Surrogate-model predictions

With estimated HSE06, we obtain for C on the Ga sublattice next to an extra C atom between lattice sites in zinc-blende GaP a reaction energy gain for C_Ga(0) + C_i(-1) → C_Ga–C_i(-1) of 3.06 eV. Calculations on a nearest-neighbor pair of a zirconium atom occupying a gallium site and arsenic replacing an oxygen atom in β-Ga2O3 with ML-predicted HSE06 yield a binding energy (positive if they attract) (As_O(-1) + Zr_Ga(+1) → As_O–Zr_Ga(0)) of 0.24 eV. With ML-estimated HSE06, we obtain for the Si_Cd-Cr_i pair in zinc-blende CdTe (space group F-43m) a charge-conserving binding energy for Si_Cd(+2) + Cr_i(0) → Si_Cd–Cr_i(+2) of 0.32 eV. Calculations on the first-neighbour pair formed by Ag on the Zn sublattice and Ba substituting for Zn in wurtzite ZnO with surrogate HSE06 yield a binding energy (positive if they attract) (Fermi level at the conduction band's bottom) of 0.08 eV. Calculations on the Zr_Hf-Na_i complex in ferroelectric orthorhombic HfO2 with ML-estimated HSE06 yield a binding energy of the complex formed via Zr_Hf(-1) + Na_i(+1) → Zr_Hf–Na_i(0) of 0.38 eV. With ML-HSE06, we obtain for one As atom in place of a host Ga atom and a single Si atom replacing N side by side in wurtzite GaN a complex binding energy for total charge +1 of 2.16 eV. Calculations on As on the Sc site paired with interstitial Fe in cubic Sc2O3 (space group Ia-3) with surrogate HSE06 yield a stabilization energy of the pair in As_Sc(-4) + Fe_i(0) → As_Sc–Fe_i(-4) of 1.49 eV. With estimated HSE06, we obtain for Ca at a site normally held by In immediately neighbouring the Y-on-In substitution in InGaZnO4 (space group P2/m) (an ordered alloy) a binding energy (positive if they attract) (Ca_In(-1) + Y_In(0) → Ca_In–Y_In(-1)) of 0.05 eV.